Rough figures, taken from calculations and perturbed at random.

[approximate HSE06 hybrid DFT] The barrier to long-range migration in three dimensions for Ta migration by the interstitial mechanism in SiGe (F-43m, ordered zinc-blende, charge 0, unpaired electrons: 1) (remark: If the spin changes on the way, to 3 unpaired electrons, the barrier in r2SCAN could be as low as 2.05 eV; If the spin changes on the way, to 3 unpaired electrons, the barrier in HSE06 could be as low as 2.01 eV) is about 2.61 eV.
Here the barrier to migration in the [0 1 0] direction for He_i migration in monoclinic Al2O3 (aluminum oxide) (C2/m, θ-phase, neutral charge state) is given by approximate r2SCAN meta-GGA as 0.80 eV.
In approximate HSE06 hybrid DFT, the ΔE_m for migration in the (0 0 1) plane associated with interstitial vanadium diffusion in hexagonal ZnO (zinc oxide) (P6_3mc, wurtzite, 2+ charge state, unpaired electrons: 3) (remark: In r2SCAN a form with the displaced host atom further from the guest, or the host further rearranged, lies up to 0.2 eV below the lowest compact form; At the lowest form or the saddle a carrier is only weakly bound, and spreads over much of the supercell) is about 1.31 eV.
For the barrier to migration in the [0 1 0] direction of vacancy-mediated gallium diffusion on the aluminum sublattice in monoclinic Al2O3 (aluminum oxide) (C2/m, θ-phase, 3- charge state), approximate HSE06 hybrid DFT yields 2.54 eV.
For the barrier to migration in the [0 0 1] direction for Ca_i migration in orthorhombic HfO2 (hafnia) (Pca2_1, polar orthorhombic, 2+ charge state) (remark: r2SCAN's barrier changed by +0.47 eV from the smaller supercell to the larger, so it may not be converged in the cell's size), the approximate HSE06 hybrid DFT value is about 1.98 eV.
What does approximate HSE06 hybrid DFT give for the barrier to migration in the [0 0 1] direction of S migration by the interstitial mechanism in SiO2 (P3221, α-quartz, charge -2)? about 0.51 eV.
Turning to Be migration by the interstitial mechanism in SnO (P4/nmm, tetragonal, charge +2), the approximate r2SCAN meta-GGA ΔE_m for migration in the (0 0 1) plane amounts to about 0.6 eV.
We report the approximate HSE06 hybrid DFT barrier to migration in the [0 0 1] direction for La_i migration in orthorhombic HfO2 (hafnia) (Pca2_1, polar orthorhombic, 3+ charge state) (remark: In r2SCAN a form with the displaced host atom further from the guest, or the host further rearranged, lies up to 0.3 eV below the lowest compact form; The r2SCAN search in 96 sites also met a path whose top is at only about 2.9 eV) as 3.53 eV.
For C migration by the interstitial mechanism in Y3Al5O12 (Ia-3d, garnet, charge -2), the barrier to long-range migration in three dimensions expected from approximate HSE06 hybrid DFT is about 1.62 eV.
The barrier to long-range migration in three dimensions obtained with approximate r2SCAN meta-GGA for vacancy-mediated silver diffusion on the tungsten sublattice in cubic W (tungsten) (Im-3m, bcc) is about 1.83 eV.
For the barrier to long-range migration in three dimensions for Ge migration by the vacancy mechanism in Nb (Im-3m, bcc, on Nb's site, paired with a vacancy of Nb), the approximate r2SCAN meta-GGA value is about 0.99 eV.
Within approximate HSE06 hybrid DFT, the barrier to long-range migration in three dimensions for vacancy-mediated boron diffusion on the carbon sublattice in cubic C (carbon) (Fd-3m, diamond-cubic, 1- charge state, unpaired electrons: 2) comes to about 4.69 eV.
The table lists the approximate HSE06 hybrid DFT ΔE_m for migration in the (0 0 1) plane for Ru migration by the interstitial mechanism in SnO (P4/nmm, tetragonal, charge +1, unpaired electrons: 1) (remark: The search reached its limit of time before it had tried every likely hop, so a lower path is likelier than usual) as 0.9 eV.
Approximate HSE06 hybrid DFT barrier to long-range migration in three dimensions for Br migration by the interstitial mechanism in In2O3 (Ia-3, bixbyite, charge -1) (remark: In r2SCAN a form with the displaced host atom further from the guest, or the host further rearranged, lies up to 0.3 eV below the lowest compact form): 1.60 eV.
We consider Na migration by the interstitial mechanism in GaN (P63mc, wurtzite, charge +1), for which the approximate r2SCAN meta-GGA barrier to migration in the [0 0 1] direction is 2.4 eV.
System: Cu_i migration in trigonal La2O3 (lanthana) (P-3m1, hexagonal, 1+ charge state); functional: approximate r2SCAN meta-GGA; ΔE_m for migration in the (0 0 1) plane: 0.2 eV.
The approximate HSE06 hybrid DFT data give the barrier to long-range migration in three dimensions for As_i migration in cubic InP (indium phosphide) (F-43m, zinc-blende, 1+ charge state) (remark: The lowest form's or the saddle's largest moves, in the smaller cell and then in HSE06, add up to over 0.8 Å, so HSE06's value is less sure) as about 1.06 eV.
In this work, the barrier to long-range migration in three dimensions for N_i migration in cubic GaAs (gallium arsenide) (F-43m, zinc-blende, 1- charge state) at the approximate HSE06 hybrid DFT level is 1.69 eV.
